Estimates from a network trained on simulations for known or invented materials (not simulated directly).

Calculations on Sb$_{\mathrm{Mg}}$ in orthorhombic Mg$_{2}$SbAs$_{3}$ in Cmc2$_{1}$ with ML-r2SCAN with HSE06 band edges (remark: further charges may be stable) yield a (+/0) defect level above the top of the valence band of 1.32 eV. Calculations on F on O's site in SrSiO3 in Pm-3m with ML-hybrid DFT (HSE06) (remark: further charges may be stable) yield a (+/0) defect level above the top of the valence band of 4.83 eV. Calculations on Tl$_{\mathrm{i}}$ in tetragonal TlCd$_{2}$AuS$_{4}$ in I4/m with ML-hybrid DFT (HSE06) (remark: further charges may be stable) yield a (+/0) defect level above the top of the valence band of 1.23 eV. With ML-DD-RSH-CAM, we obtain for Vac$_{\mathrm{P}}$ in orthorhombic SrCaMgSbP in Cmc2$_{1}$ (remark: further charges may be stable) a (+/0) defect level above the top of the valence band of 1.48 eV.